{"compound": "HfCuIn", "space_group": "P63mc", "method": "ML-r2SCAN", "resistivity at 300 K [μΩ cm]": 29.7}
{"compound": "NaNi2Pd2", "space_group": "I4/mmm", "method": "ML-r2SCAN", "resistivity at 300 K [μΩ cm]": 7.1}
{"compound": "BaYAl5Ni4Au", "space_group": "Pmma", "method": "ML-r2SCAN", "resistivity at 300 K [μΩ cm]": 20.5}
{"compound": "ZrIn", "space_group": "P4/mmm", "method": "ML-r2SCAN", "resistivity at 300 K [μΩ cm]": 15.1}
{"compound": "Ti3B3C", "space_group": "Pmmn", "method": "ML-PBEsol with spin–orbit coupling", "resistivity at 300 K [μΩ cm]": 29.1}
{"compound": "Nd6MgO8", "space_group": "Fm-3m", "method": "ML-r2SCAN", "resistivity at 300 K [μΩ cm]": 41.3}
{"compound": "HfMgGa4", "space_group": "F-43m", "method": "ML-r2SCAN", "resistivity at 300 K [μΩ cm]": 26.7}
{"compound": "Bi2Se", "space_group": "Fd-3m", "method": "ML-r2SCAN", "resistivity at 300 K [μΩ cm]": 78}
{"compound": "V2La3Se5", "space_group": "R-3m", "method": "ML-r2SCAN", "resistivity at 300 K [μΩ cm]": 121}
{"compound": "NbVNi2Pd4", "space_group": "C2221", "method": "ML-r2SCAN", "resistivity at 300 K [μΩ cm]": 38.3}
{"compound": "Zn3Sn", "space_group": "P63/mmc", "method": "ML-r2SCAN", "resistivity at 300 K [μΩ cm]": 11.0}
{"compound": "Er2Pd3In", "space_group": "P-3m1", "method": "ML-PBEsol", "resistivity at 300 K [μΩ cm]": 35.3}
{"compound": "CaAl2NiRh2", "space_group": "Cmcm", "method": "ML-r2SCAN", "resistivity at 300 K [μΩ cm]": 16.2}
{"compound": "Y6SSe2", "space_group": "C2", "method": "ML-r2SCAN", "resistivity at 300 K [μΩ cm]": 171}
{"compound": "Zr2TiWN4", "space_group": "P4/n", "method": "ML-r2SCAN", "resistivity at 300 K [μΩ cm]": 40.4}
{"compound": "CaNiCSr", "space_group": "P21212", "method": "ML-r2SCAN", "resistivity at 300 K [μΩ cm]": 18.3}
{"compound": "BaYZn4", "space_group": "P6/mmm", "method": "ML-r2SCAN", "resistivity at 300 K [μΩ cm]": 50}
{"compound": "In12Fe2Ni18SnGePd2", "space_group": "P6/mmm", "method": "ML-r2SCAN", "resistivity at 300 K [μΩ cm]": 23.2}
{"compound": "Mn3Mo", "space_group": "C2", "method": "ML-PBEsol", "resistivity at 300 K [μΩ cm]": 186}
{"compound": "NiRh2F3", "space_group": "P-3m1", "method": "ML-r2SCAN", "resistivity at 300 K [μΩ cm]": 36.4}
{"compound": "ScFe2B6", "space_group": "Immm", "method": "ML-r2SCAN", "resistivity at 300 K [μΩ cm]": 47}
{"compound": "LiNi3As3P2", "space_group": "Cc", "method": "ML-r2SCAN", "resistivity at 300 K [μΩ cm]": 37.2}
{"compound": "TaW2C2N", "space_group": "Pmm2", "method": "ML-r2SCAN", "resistivity at 300 K [μΩ cm]": 18.2}
{"compound": "ScPtAl", "space_group": "P-62m", "method": "ML-PBEsol with spin–orbit coupling", "resistivity at 300 K [μΩ cm]": 43.6}
{"compound": "Ni2MgIn", "space_group": "Fm-3m", "method": "ML-r2SCAN", "resistivity at 300 K [μΩ cm]": 6.4}
{"compound": "SrIrSi3", "space_group": "I4mm", "method": "ML-r2SCAN", "resistivity at 300 K [μΩ cm]": 29.8}
{"compound": "Zr2B2N", "space_group": "R-3m", "method": "ML-PBEsol", "resistivity at 300 K [μΩ cm]": 10.4}
{"compound": "Tl2CrNi5Ge3Pt10", "space_group": "P1", "method": "ML-PBEsol with spin–orbit coupling", "resistivity at 300 K [μΩ cm]": 69}
{"compound": "Y10Ga2Co2Sn7", "space_group": "P21/m", "method": "ML-r2SCAN", "resistivity at 300 K [μΩ cm]": 121}
{"compound": "GaCu2Sb2", "space_group": "C2/m", "method": "ML-r2SCAN", "resistivity at 300 K [μΩ cm]": 18.6}
{"compound": "Tb7YSi8IrPt7", "space_group": "Pmmn", "method": "ML-PBEsol with spin–orbit coupling", "resistivity at 300 K [μΩ cm]": 63}
{"compound": "Ta4ZnC3", "space_group": "P63/mmc", "method": "ML-r2SCAN", "resistivity at 300 K [μΩ cm]": 49}